Estimated by a model fitted to DFT

1. Mo$_3$Si(100) (Pm-3n)/OsSi(100) (P2$_1$3) interface: ML-predicted r²SCAN+rVV10 (remark: this method failed a lab check: work of separation) work of separation 5.45 J m⁻²
2. Pm-3m RuAl(100) on P6/mmm YCu5(10-10): ML-predicted r²SCAN+rVV10 work of separation 4.11 J m⁻²
3. Ca$_4$As$_2$O(001) (I4/mmm)/CaS(100) (Fm-3m) interface: ML-predicted r²SCAN+rVV10 work of separation 0.49 J m⁻²
4. Hf$_3$Ge$_2$(111) (P4/mbm)/LaSn$_3$(110) (Pm-3m) interface: ML-predicted r²SCAN+rVV10 work of separation 2.38 J m⁻²
5. ScSi(010) (Cmcm)/ZnV$_2$O$_6$(001) (C2/m) interface: ML-predicted r²SCAN+rVV10 (remark: this method failed a lab check: work of separation) work of separation 1.77 J m⁻²
6. V$_3$B$_2$(201) (P4/mbm)/YSi$_2$(001) (I4$_1$/amd) interface: ML-predicted r²SCAN+rVV10 work of separation 3.36 J m⁻²
7. P63/mmc TaS2(0001) on P63/mmc Ti2InN(0001): ML-predicted r²SCAN+rVV10 work of separation 3.14 J m⁻²
8. Fd-3m MgCu2(110) on P3121 GaAsO4(01-12): ML-predicted r²SCAN+rVV10 (remark: this method failed a lab check: work of separation) work of separation 1.91 J m⁻²